formula & functional & remark & result \\
\hline
GaAs/GaP, strained to AlAs₀.₃₇₅P₀.₆₂₅ (001) & ML-HSE06 + spin-orbit coupling & this method failed a lab check & VBM of GaAs relative to GaP 0.51 eV \\
GaSb/Ga₀.₁₂₅Al₀.₈₇₅Sb, strained to InAs₀.₉₃₇₅P₀.₀₆₂₅ (001) & ML-HSE06 + spin-orbit coupling & this method failed a lab check & VBM of GaSb relative to Al₀.₈₇₅Ga₀.₁₂₅Sb 0.39 eV \\
Ga₀.₉₃₇₅In₀.₀₆₂₅Sb/In₀.₃₁₂₅Al₀.₃₁₂₅Ga₀.₃₇₅As, strained to InAs (001) & ML-HSE06 + spin-orbit coupling & this method failed a lab check & VBM of In₀.₀₆₂₅Ga₀.₉₃₇₅Sb relative to In₀.₃₁₂₅Al₀.₃₁₂₅Ga₀.₃₇₅As 0.57 eV \\
In₀.₁₂₅Ga₀.₈₇₅As₀.₆₂₅P₀.₃₇₅/Ga₀.₆₂₅In₀.₃₇₅P, strained to Al₀.₀₆₂₅Ga₀.₉₃₇₅As (001) & ML-HSE06 + spin-orbit coupling & this method failed a lab check & VBM of In₀.₁₂₅Ga₀.₈₇₅As₀.₆₂₅P₀.₃₇₅ relative to In₀.₃₇₅Ga₀.₆₂₅P 0.30 eV \\
Ga₀.₄₃₇₅In₀.₅₆₂₅As/Ga₀.₆₂₅Al₀.₃₇₅Sb, strained to InP (110) & ML-HSE06 + spin-orbit coupling & this method failed a lab check & VBM of In₀.₅₆₂₅Ga₀.₄₃₇₅As relative to Al₀.₃₇₅Ga₀.₆₂₅Sb -0.73 eV \\
Si0.65625Ge0.34375/Si0.9375Sn0.0625 on Si(110) & ML-HSE06 + spin-orbit coupling & this method failed a lab check & VBM of Si₀.₆₅₆₂₅Ge₀.₃₄₃₇₅ relative to Si₀.₉₃₇₅Sn₀.₀₆₂₅ 0.10 eV \\
Al0.1875Ga0.8125Sb/Al0.75Ga0.25Sb on InP0.625Sb0.375(001) & ML-HSE06 + spin-orbit coupling & this method failed a lab check & VBM of Al₀.₁₈₇₅Ga₀.₈₁₂₅Sb relative to Al₀.₇₅Ga₀.₂₅Sb 0.26 eV \\
Zn₀.₈₁₂₅Mg₀.₁₈₇₅S₀.₁₈₇₅Se₀.₈₁₂₅/Ga₀.₉₃₇₅In₀.₀₆₂₅P, strained to GaAs (110) & ML-HSE06 + spin-orbit coupling & this method failed a lab check & VBM of Zn₀.₈₁₂₅Mg₀.₁₈₇₅S₀.₁₈₇₅Se₀.₈₁₂₅ relative to In₀.₀₆₂₅Ga₀.₉₃₇₅P -0.84 eV \\
GaSb₀.₃₇₅As₀.₆₂₅/AlSb₀.₄₃₇₅As₀.₅₆₂₅, strained to GaSb (001) & ML-HSE06 + spin-orbit coupling & this method failed a lab check & VBM of GaAs₀.₆₂₅Sb₀.₃₇₅ relative to AlAs₀.₅₆₂₅Sb₀.₄₃₇₅ 0.49 eV \\
InP/MgS0.375Se0.3125Te0.3125 on GaAs(001) & ML-HSE06 + spin-orbit coupling & this method failed a lab check & VBM of InP relative to MgS₀.₃₇₅Se₀.₃₁₂₅Te₀.₃₁₂₅ 0.52 eV \\
In0.625Al0.375P/Al0.875Ga0.125As on GaAs(001) & ML-HSE06 + spin-orbit coupling & this method failed a lab check & VBM of In₀.₆₂₅Al₀.₃₇₅P relative to Al₀.₈₇₅Ga₀.₁₂₅As -0.14 eV \\
GaSb/GaSb₀.₆₂₅As₀.₃₇₅, strained to In₀.₃₇₅Ga₀.₆₂₅As (001) & ML-HSE06 + spin-orbit coupling & this method failed a lab check & VBM of GaSb relative to GaAs₀.₃₇₅Sb₀.₆₂₅ 0.33 eV \\
InAs0.875Sb0.125/InP on InP(001) & ML-HSE06 + spin-orbit coupling & this method failed a lab check & VBM of InAs₀.₈₇₅Sb₀.₁₂₅ relative to InP 0.78 eV \\
InSb/In₀.₄₃₇₅Al₀.₅₆₂₅As₀.₂₅Sb₀.₇₅, strained to CdTe (001) & ML-HSE06 + spin-orbit coupling & this method failed a lab check & VBM of InSb relative to In₀.₄₃₇₅Al₀.₅₆₂₅As₀.₂₅Sb₀.₇₅ 0.24 eV \\
Ga₀.₈₇₅In₀.₁₂₅As/GaP₀.₇₅As₀.₂₅, strained to GaAs (001) & ML-HSE06 + spin-orbit coupling & this method failed a lab check & VBM of In₀.₁₂₅Ga₀.₈₇₅As relative to GaAs₀.₂₅P₀.₇₅ 0.26 eV \\
GaP/Cd₀.₁₈₇₅Zn₀.₈₁₂₅Te, strained to AlAs₀.₈₇₅Sb₀.₁₂₅ (001) & ML-HSE06 + spin-orbit coupling & this method failed a lab check & VBM of GaP relative to Zn₀.₈₁₂₅Cd₀.₁₈₇₅Te -0.49 eV \\
AlSb/In₀.₂₅Al₀.₇₅As₀.₁₈₇₅Sb₀.₈₁₂₅, strained to InP (001) & ML-HSE06 + spin-orbit coupling & this method failed a lab check & VBM of AlSb relative to In₀.₂₅Al₀.₇₅As₀.₁₈₇₅Sb₀.₈₁₂₅ -0.04 eV \\
In₀.₃₁₂₅Ga₀.₆₈₇₅As₀.₃₁₂₅Sb₀.₆₈₇₅/AlAs₀.₃₁₂₅P₀.₀₆₂₅Sb₀.₆₂₅, strained to InP (001) & ML-HSE06 + spin-orbit coupling & this method failed a lab check & VBM of In₀.₃₁₂₅Ga₀.₆₈₇₅As₀.₃₁₂₅Sb₀.₆₈₇₅ relative to AlAs₀.₃₁₂₅P₀.₀₆₂₅Sb₀.₆₂₅ 0.64 eV \\
In0.3125Ga0.6875As0.875P0.125/GaAs0.8125P0.1875 on GaP(001) & ML-HSE06 + spin-orbit coupling & this method failed a lab check & VBM of In₀.₃₁₂₅Ga₀.₆₈₇₅As₀.₈₇₅P₀.₁₂₅ relative to GaAs₀.₈₁₂₅P₀.₁₈₇₅ 0.19 eV \\
MgS/InAs on In0.375Ga0.625As(001) & ML-HSE06 + spin-orbit coupling & this method failed a lab check & VBM of MgS relative to InAs -2.41 eV \\
Si/Si0.09375Ge0.90625 on Ge(110) & ML-HSE06 + spin-orbit coupling & this method failed a lab check & VBM of Si relative to Si₀.₀₉₃₇₅Ge₀.₉₀₆₂₅ -0.51 eV \\
Ge₀.₂₈₁₂₅Si₀.₇₁₈₇₅/Ge₀.₂₅Si₀.₇₅, strained to Ge (110) & ML-HSE06 + spin-orbit coupling & this method failed a lab check & VBM of Si₀.₇₁₈₇₅Ge₀.₂₈₁₂₅ relative to Si₀.₇₅Ge₀.₂₅ 0.02 eV \\
Ga₀.₆₈₇₅In₀.₃₁₂₅As/In₀.₁₂₅Al₀.₇₅Ga₀.₁₂₅As₀.₆₂₅Sb₀.₃₇₅, strained to InP (001) & ML-HSE06 + spin-orbit coupling & this method failed a lab check & VBM of In₀.₃₁₂₅Ga₀.₆₈₇₅As relative to In₀.₁₂₅Al₀.₇₅Ga₀.₁₂₅As₀.₆₂₅Sb₀.₃₇₅ 0.06 eV \\
CdS/Al₀.₁₂₅In₀.₈₇₅As, strained to InP (001) & ML-HSE06 + spin-orbit coupling & this method failed a lab check & VBM of CdS relative to In₀.₈₇₅Al₀.₁₂₅As -1.41 eV \\
GaAs0.25P0.75/GaP on GaAs(001) & ML-HSE06 + spin-orbit coupling & this method failed a lab check & VBM of GaAs₀.₂₅P₀.₇₅ relative to GaP 0.08 eV \\
GaAs/ZnTe₀.₆₂₅S₀.₃₇₅, strained to InP (001) & ML-HSE06 + spin-orbit coupling & this method failed a lab check & VBM of GaAs relative to ZnS₀.₃₇₅Te₀.₆₂₅ 0.44 eV \\
Cd₀.₈₇₅Hg₀.₁₂₅S/Al₀.₃₁₂₅In₀.₆₈₇₅P, strained to InP (110) & ML-HSE06 + spin-orbit coupling & this method failed a lab check & VBM of Hg₀.₁₂₅Cd₀.₈₇₅S relative to In₀.₆₈₇₅Al₀.₃₁₂₅P -0.76 eV \\
In₀.₇₅Ga₀.₂₅As₀.₆₂₅P₀.₃₇₅/In₀.₄₃₇₅Al₀.₅₆₂₅As₀.₃₇₅P₀.₆₂₅, strained to Ge (110) & ML-HSE06 + spin-orbit coupling & this method failed a lab check & VBM of In₀.₇₅Ga₀.₂₅As₀.₆₂₅P₀.₃₇₅ relative to In₀.₄₃₇₅Al₀.₅₆₂₅As₀.₃₇₅P₀.₆₂₅ 0.61 eV \\
In0.25Al0.75N/AlN on In0.125Ga0.875N(0001) & ML-HSE06 + spin-orbit coupling & this method failed a lab check & VBM of In₀.₂₅Al₀.₇₅N relative to AlN 0.16 eV \\
GaAs/AlAs0.9375P0.0625 on GaP(110) & ML-HSE06 + spin-orbit coupling & this method failed a lab check & VBM of GaAs relative to AlAs₀.₉₃₇₅P₀.₀₆₂₅ 0.66 eV \\
In0.4375Ga0.5625As/GaAs0.5Sb0.5 on GaAs(001) & ML-HSE06 + spin-orbit coupling & this method failed a lab check & VBM of In₀.₄₃₇₅Ga₀.₅₆₂₅As relative to GaAs₀.₅Sb₀.₅ -0.47 eV \\
Al₀.₃₁₂₅In₀.₆₈₇₅As/Ga₀.₄₃₇₅In₀.₅₆₂₅As, strained to GaSb (001) & ML-HSE06 + spin-orbit coupling & this method failed a lab check & VBM of In₀.₆₈₇₅Al₀.₃₁₂₅As relative to In₀.₅₆₂₅Ga₀.₄₃₇₅As -0.20 eV \\